Formula; Theory; Remark; CBO (second layer relative to the first layer) [eV]
LaIn₀.₇₅Sc₀.₂₅O₃–SrSn₀.₂₅Hf₀.₇₅O₃ heterointerface, (001) orientation, at the in-plane lattice constant of SrTiO₃; an ML model of a dielectric-dependent hybrid + spin-orbit coupling; this method failed a lab check; 0.40
β-Al₁.₂₅In₀.₅Ga₀.₂₅O₃–β-Al₀.₅In₀.₂₅Ga₁.₂₅O₃ heterointerface, (010) orientation, at the in-plane lattice constant of β-Al₀.₅Ga₁.₅O₃; an ML model of a dielectric-dependent hybrid + spin-orbit coupling; this method failed a lab check; -0.14
SrHf₀.₅Zr₀.₅O₃–Pb₀.₅Ca₀.₅HfO₃ heterointerface, (001) orientation, at the in-plane lattice constant of KTaO₃; an ML model of a dielectric-dependent hybrid + spin-orbit coupling; this method failed a lab check; -0.26
La0.5Bi0.5AlO3/SrSn0.5Ti0.5O3 on BiAlO3(001); an ML model of a dielectric-dependent hybrid + spin-orbit coupling; this method failed a lab check; 0.48